orthorhombic Ge2NScY3 (space group Immm) | ML-HSE06 | predicted band gap: 0.00 eV
tetragonal Ag4Pd4Tm (space group I4/mmm) | ML-r2SCAN | shear modulus: 43.3 GPa